ML-r2SCAN with HSE06 band edges gives a vanadium dopant on an yttrium site in Y<sub>2</sub>O<sub>3</sub> in Ia-3, No. 206 (in the growth that favours it most) (remark: further charges may be stable) a formation energy with Fermi level in mid gap of 0.98 eV.

ML-r2SCAN+rVV10 predicts that Bi31TcAs16S31Br in Pm has a bulk modulus of 36.2 GPa.